Estimates, from a fitted model

# ML-estimated coefficient of thermal expansion [10⁻⁶/K]
nickel iron hydride (Ni2FeH6): 17
iron manganese oxide (FeMnO3): 10
Pt0.91Ir0.09: 9
ClF5 (chlorine(V) fluoride) (C2/c): 44
Mg10Ge3K4O18: 11
lutetium gallium silicide (LuGaSi): 13
MgZnSiO4 (Pnma): 7.3
ScCoO3: 9